Rough figures, taken from calculations and perturbed at random

## GaN, Fe–N complex (Fe_{Ga}–N_{i})
approximate HSE06 results
(+/2+) thermodynamic transition level above the valence band edge: -0.2 eV

## monoclinic Ga2O3, Be–Cl complex (Be_{Ga}–Cl_{O})
approximate HSE06 results
pairing energy (positive = bound) for neutral defects: 4.98 eV

## monoclinic HfO2 (P21/c), S on O's site next to Zr on Hf's site
approximate HSE06 results
pairing energy (positive = bound) for Fermi energy at the conduction band edge: -0.06 eV

## HfZrO4 (Pc), Al–F complex (Al_{Hf}–F_{O}), ordered mixed crystal
approximate HSE06 results
pairing energy (positive = bound) for neutral defects: 4.7 eV

## hexagonal GeO2, N–N complex (N_{O}–N_{O})
approximate HSE06 results
pairing energy (positive = bound) for (N_{O}-N_{O})′′ from N_{O}′ + N_{O}′: -0.6 eV

## zinc-blende SiGe (F-43m), C on Si's site next to interstitial F, an ordered alloy
approximate HSE06 results
remark: C_Si–F_i(+1) can rearrange into a lower defect; C_Si–F_i(-1) can rearrange into a lower defect
(−/+) thermodynamic transition level above the valence band edge: 0.36 eV

## α-quartz SiO2, Hf–H complex (Hf_{Si}–H_{i})
approximate HSE06 results
pairing energy (positive = bound) for neutral defects: 0.18 eV

## h-BN, vacancy–H complex (V_{B}–H_{i})
approximate HSE06 results
remark: v_B can rearrange into a lower defect
pairing energy (positive = bound) for (V_{B}-H_{i})′ from V_{B}′ + H_{i}^×: 5.34 eV

## alpha-Al2O3 (R-3c), C–Si complex (C_{O}–Si_{Al})
approximate HSE06 results
pairing energy (positive = bound) for (C_{O}-Si_{Al})^••• from C_{O}^•• + Si_{Al}^•: 0.11 eV

## 4H-SiC, O–Sc complex (O_{C}–Sc_{Si})
approximate HSE06 results
pairing energy (positive = bound) for (O_{C}-Sc_{Si})′ from O_{C}^× + Sc_{Si}′: 2.09 eV

## cubic diamond (C), As–S complex (As_{C}–S_{C})
approximate HSE06 results
remark: As_C–S_C(0) has rearranged away from the named sites; the host may rearrange around As_C–S_C(0)
pairing energy (positive = bound) for neutral defects: 3.1 eV

## hcp Ti (P63/mmc), vacancy-mediated Pt diffusion on the Ti sublattice
approximate r²SCAN results
migration energy for two-dimensional diffusion in the (0 0 1) plane: 0.86 eV

## MgO, vacancy–H complex (V_{O}–H_{i})
approximate HSE06 results
remark: the atom fills the vacancy
pairing energy (positive = bound) for (V_{O}-H_{i})^• from V_{O}^× + H_{i}^•: 3.55 eV

## diamond-cubic Ge (Fd-3m), Al on Ge's site next to Sn on Ge's site
approximate HSE06 results
pairing energy (positive = bound) for (Al_{Ge}-Sn_{Ge})′ from Al_{Ge}′ + Sn_{Ge}^×: 0.17 eV

## bixbyite In2O3 (Ia-3), vacancy-mediated N diffusion on the O sublattice, charge state +1
approximate HSE06 results
energy barrier for three-dimensional migration: 1.71 eV

## zircon-type ZrSiO4, F–H complex (F_{O}–H_{i})
approximate HSE06 results
pairing energy (positive = bound) for (F_{O}-H_{i})^× from F_{O}^• + H_{i}′: 1.62 eV